{"formula": "CsLiScIn3", "sg": "P4/nmm", "xc": "ML-r2SCAN+rVV10", "plasma frequency ωp [eV]": 3.02}
{"formula": "Fr3Hg4F12", "sg": "Im-3", "xc": "ML-r2SCAN", "plasma frequency ωp [eV]": 1.93}